# Output of a DFT surrogate (not first-principles results)

Formula & Theory & Shortest distance across [Å] \\
\hline
Hf5Te4(100)/potassium hexachloroplatinate (100) interface & ML-r²SCAN+rVV10 & 2.6 \\
BaNbO3(111)/Ga2AsP(100) [zincblende (110)] interface & ML-r²SCAN+rVV10 & 2.5 \\